ML-DFT-r2SCAN gives SrBiGaB2O7 in Cmm2, orthorhombic a static dielectric constant of 18. ML-r²SCAN and HSE06 predicts that Y3FeO6 in R-3 has a static dielectric constant of 14. ML-r²SCAN+U and HSE06 predicts that scandium magnesium molybdenum oxide (Sc2MgMoO6) in P-1, triclinic has a static dielectric constant of 17. ML-r²SCAN+U and HSE06 gives CdFe2F6 in P42/mnm a static dielectric constant of 7. ML-DFT-r2SCAN gives Hf2Ni2InBi in I-42d a static dielectric constant of 26. ML-r²SCAN and r²SCAN+rVV10 gives P4O3S3 in P21/m a static dielectric constant of 7. ML-DFT-r2SCAN gives Y3GaO6 in Ia-3 a static dielectric constant of 16. ML-r²SCAN+U and HSE06 predicts that AlGa4Ni2AsO12 in R3, rhombohedral has a static dielectric constant of 12. ML-r²SCANh gives LaTa7O19 in P-6c2 a static dielectric constant of 38. ML-DFT-r2SCAN gives LaFe2O4Br in P4/mmm a static dielectric constant of 24. ML-DFT-HSE06 gives cadmium platinum vanadium oxide (CdPtV2O8) in C2/c, monoclinic a static dielectric constant of 9. ML-DFT-r2SCAN predicts that weberite Sr2Sb2O7 has a static dielectric constant of 14.